# ML estimates

PbBi6S10 [Fddd], Pb on S's site, in the growth that favours it most by ML-r2SCAN+rVV10 with HSE06 band edges (remark: further charges may be stable) → formation energy with Fermi level in mid gap 1.00 eV
AgInMo2O8 [P2/c], (1 1 -1) facet by ML-r2SCAN → ionization potential 6.81 eV
IO6PbRh [P312], (0001) facet, from the bulk band edges by ML-r2SCAN → ionization potential 4.84 eV
Sc0.81Ti0.19OxNy glass (N/(N+O) = 0.48) by ML-r2SCAN+rVV10 (remark: a learned potential made the glass) → formation energy -2.74 eV/atom
cubic zinc sulfide (100)/tetragonal copper indium telluride (001) junction, coincidence cell 2 by ML-r2SCAN+rVV10 (remark: this method failed a lab check) → work of separation 1.73 J/m²
cubic YPt3(100)/hexagonal molybdenum diselenide (0001) junction by ML-r2SCAN+rVV10 (remark: this method failed a lab check) → work of separation 1.32 J/m²
KCaLaTlGa2H13 [P-1] by ML-r2SCAN → mean electron mass 1.11 electron masses
gold(111)/molybdenum mononitride (10−10) (δ-MoN type) by ML-r2SCAN+rVV10 (remark: this method failed a lab check) → work of separation 1.68 J/m²